Surrogate-model predictions

{"formula": "Im-3m Fe(110) on P42/mnm SnO2(100)", "xc": "ML-estimated r2SCAN+rVV10", "remark": "this method failed a lab check: work of separation", "W_sep [J/m2]": 2.99}
{"formula": "LaMg3(110)/Ta3N5(001)", "xc": "ML-estimated r2SCAN+rVV10", "remark": "this method failed a lab check: work of separation", "W_sep [J/m2]": 2.31}